Estimates, from a fitted model

For each compound: ML-estimated volume per atom [Å³]; ML-estimated bulk modulus [GPa]
Hf15BrCl6 is 21.9, 80
CeC8O6H4 (space group C2/c, No. 15) is 11.49, 24
KZnP3O9 is 14.37, 36
Ba0.96Cu0.04SnAs2O8 is 14.97, 53
Tl4CuRu19S2ClO4 is 14.54, 190
cesium zinc chloride CsZnCl3 is 30.5, 14
Co6Ni16Pb7 intermetallic (space group Fm-3m, No. 225) is 13.77, 130
Y6Pt11Au intermetallic is 18.60, 170
Bi2SO6 is 13.52, 80
Eu2Ti2Se2O5 is 15.24, 120
Ru5Si4 is 13.05, 220
DyFe4Ag is 15.44, 110
Nb0.48V0.32Tb0.8Hf0.4AlC is 16.40, 130
Ca2TlH7O7 (space group C2/c, No. 15) is 9.84, 51
MgSn2 intermetallic (space group Fd-3m, No. 227) is 25.9, 42
K0.95Na0.05PF4 is 16.60, 12
Er4GaSbS9 is 21.5, 69
Ca4Co3O7(BO3) is 11.60, 130
rubidium indium selenide Rb5InSe4 is 37.0, 18
SbH5Te2NO7 is 11.87, 27
Cs3Na3SrCaSe5 is 33.4, 23
NaCeSe2O6 is 15.04, 47
NdB2BrO4 is 13.77, 75
Sc12Gd5Fe4Mg5Sb6 is 22.8, 69